crystal & symmetry & case & method & remark & result \\
\hline
zinc-blende ZnTe(110) covered by orthorhombic Cu2SnTe3(010) & - & - & ML-r2SCAN+rVV10 & this method failed a lab check & work of interfacial separation 0.6 J/m^2 \\
Ce7GdAg8Te8S8 & No. 4 & phosphorus at an interstitial site, in the growth that favours it most & ML-r2SCAN+rVV10 with HSE06 band edges & further charges may be stable & formation energy for E_F in the middle of the band gap 1.9 eV \\
MgIr2Cl & No. 14 & - & ML-DFT-r2SCAN & - & E_f -0.6 eV per atom \\
CaFe2O4-type strontium scandate & - & (100) surface, from the bulk band edges & ML-DFT-HSE06 & - & ionization energy 4.7 eV \\
In24SnSi23O72 & No. 149 & - & ML-DFT-r2SCAN & - & E_f -2.3 eV per atom \\
Ga5Pb & No. 65 & (130) surface & ML-DFT-r2SCAN & - & work function 4.1 eV \\
Ca2AuZnN & No. 187 & (21-30) surface & an ML model of the study of adsorption in HSE06 (starting from r2SCAN's structures) & - & ΔE_O* (HSE06) -0.8 eV \\
β-Al0.75In0.25GaO3/β-(Al0.25Ga0.75)2O3 on a (010) β-Ga2O3 substrate & - & - & an ML model of a dielectric-dependent hybrid + SOC & this method failed a lab check & conduction-band edge of β-Al0.5Ga1.5O3 above that of β-Al0.75In0.25GaO3 0.0 eV \\